## MgLa2C6 [#12]
ML-r²SCAN results
cohesive energy: 6.31 eV atom⁻¹

## Al2Zn2Cu3 [#166]
ML-r²SCAN results
cohesive energy: 3.26 eV atom⁻¹

## Sn2LaCaO6 [#31]
ML-r²SCAN results
cohesive energy: 5.50 eV atom⁻¹

## GaNi6La12 [#216]
ML-r²SCAN results
cohesive energy: 4.39 eV atom⁻¹

## Ti4Al3ScO12 [#146]
ML-r²SCAN results
cohesive energy: 6.69 eV atom⁻¹

## Li2SrPuCl8 [P2/m]
ML-r2SCAN+rVV10 results
cohesive energy: 3.88 eV atom⁻¹

## TlK3F4 [#38]
ML-r²SCAN results
cohesive energy: 3.66 eV atom⁻¹

## AlFeIr [#62]
ML-r²SCAN results
cohesive energy: 5.71 eV atom⁻¹

## HfSiNi3Au2 [P4/mmm]
ML-r²SCAN results
cohesive energy: 4.89 eV atom⁻¹

## NbPtO [#4]
ML-r²SCAN results
cohesive energy: 6.61 eV atom⁻¹

## TbSi2NbO8 [#119]
ML-r²SCAN results
cohesive energy: 6.79 eV atom⁻¹

## Ag3Fe3Ge4 [#229]
ML-r²SCAN results
cohesive energy: 3.58 eV atom⁻¹

## Cu5Sc4S8 [#38]
ML-r²SCAN results
cohesive energy: 4.81 eV atom⁻¹

## InPd3Sb2 [#63]
ML-r²SCAN results
cohesive energy: 3.82 eV atom⁻¹

## TiZn2ReSi3Ru4 [#87]
ML-r²SCAN results
cohesive energy: 5.46 eV atom⁻¹

## Al3Fe2Pa3 [#63]
ML-r²SCAN results
cohesive energy: 5.13 eV atom⁻¹

## Ba5O4S [#71]
ML-r2SCAN+rVV10 results
cohesive energy: 5.32 eV atom⁻¹

## CaFe2BN3 [P1]
ML-r2SCAN+rVV10 results
cohesive energy: 5.42 eV atom⁻¹

## ScYCs2Se4 [#10]
ML-r2SCAN+rVV10 results
cohesive energy: 4.60 eV atom⁻¹

## Sr2PbS4 [#12]
ML-r²SCAN results
cohesive energy: 4.07 eV atom⁻¹

## Pt2Ru2In3TiRa4 [#12]
ML-r2SCAN+rVV10 results
cohesive energy: 4.18 eV atom⁻¹

## YONi [#63]
ML-r²SCAN results
cohesive energy: 5.95 eV atom⁻¹

## CdAl10O16 [Pnma]
ML-r2SCAN+rVV10 results
cohesive energy: 6.31 eV atom⁻¹

## Al4Ga4Zn4Ce [#139]
ML-r²SCAN results
cohesive energy: 2.84 eV atom⁻¹